# Surrogate-model predictions

ML-r2SCAN with HSE06 band edges gives an Y2Au contact on β-Ga2O3 (100) (remark: this method failed a lab check) an n-SBH of 0.06 eV.
ML-r2SCAN with HSE06 band edges predicts that Hf3Rh5 on ZnSe(001) (remark: this method failed a lab check) has an n-SBH of 0.99 eV.
ML-r2SCAN meta-GGA gives the (110) surface of GaN (F-43m) a valence band maximum below the vacuum level of 5.95 eV.
ML-r2SCAN meta-GGA predicts that an Ir2Si contact on diamond (111) has an interfacial energy γ of 3.19 J m⁻².
ML-r2SCAN and r2SCAN+rVV10 predicts that Ra3Sr15CrAg2Te22 (Pmc2_1) has a static dielectric constant of 13.4.
ML-r2SCAN meta-GGA predicts that aluminum dissolved at low concentration in Sn (I4_1/amd) has a solution energy relative to the elemental solute of 0.38 eV.
ML-r2SCAN meta-GGA gives an amorphous SiO2/HfO2 gate stack with 50% Tc–50% Po oxide dipole layer (remark: a learned potential made the glass; this method failed a lab check; the HfO2 is largely crystalline) a Vth shift of -0.601 V.
ML-r2SCAN+rVV10 with HSE06 band edges gives a film of xenon (110) on hafnium silicate (101) a valence band discontinuity ΔEv (positive if higher in Xe) of -1.13 eV.
ML-r2SCAN+rVV10 predicts that SrPt2Bi2 (P4/nmm) has an intraband plasma frequency of 4.02 eV.
ML-RPBE predicts that Pd2Ge(11-21) (P-62m) has a ΔE_ads(OH) at the RPBE level of 0.33 eV.
ML-r2SCAN meta-GGA predicts that CuAg4RhF9 (Fmm2) has a me* of 7.5 m₀.
ML-HSE06 hybrid DFT gives Pb3ZrO5 (P21/m) a predicted energy gap of 2.79 eV.
ML-HSE06 hybrid DFT gives Ca2In2GeP4 (P6_3/mmc) a predicted energy gap of 0.72 eV.
ML-r2SCAN+rVV10 gives Cs2TaBr2Cl4 (I4/mmm) a me* of 2.62 m₀.
ML-r2SCAN meta-GGA predicts that a Rh2Sn contact on CdZnTe2 (001) has an interfacial energy γ of 0.78 J m⁻².
ML-r2SCAN+rVV10 predicts that Al3Sc(111) on CaF2(111) (fluorite structure) (remark: this method failed a lab check) has a work of separation W_sep of 0.44 J m⁻².
ML-r2SCAN meta-GGA predicts that an amorphous SiO2/HfO2 gate stack with 75% Gd–25% Nd oxide dipole layer (remark: a learned potential made the glass; this method failed a lab check; the HfO2 is largely crystalline) has a Vth shift of -0.485 V.
ML-r2SCAN meta-GGA gives K4Rb3Y3CdF18 (P2) a static dielectric constant of 7.1.
ML-r2SCAN+U predicts that double perovskite Ca2GaNbO6 (absolute temperature 300 K) has a lattice thermal conductivity κl in the absence of isotopic disorder of 5.6 W/(m·K).
ML-r2SCAN+rVV10 predicts that NaZnP (P6_3/mmc) (temperature: 300) has an isotopically pure average lattice thermal conductivity at room temperature (r2SCAN, BTE) of 5.4 W/(m·K).
ML-r2SCAN with HSE06 band edges gives a Nb-on-Ti antisite defect (NbTi) in BiTiNbO6 (P-31c) (in the growth limit that most favours this defect) (remark: further charges may be stable) a formation energy (EF = Eg/2) of 0.08 eV.
ML-HSE06 with spin–orbit coupling gives the Ge0.28125Si0.71875–germanium heterointerface, strained to Si (001) (remark: this method failed a lab check) a valence band discontinuity ΔEv (positive if higher in Si0.71875Ge0.28125) of -0.77 eV.
ML-r2SCAN with HSE06's shift predicts that a-LaSrTiOx (La:Sr:Ti = 59:36:5) (remark: a learned potential made the glass; this method failed a lab check) has a predicted Tauc band gap of 4.49 eV.
ML-r2SCAN meta-GGA gives the Al(La) alloy at 500 K a free energy of grain boundary segregation of -1.82 eV.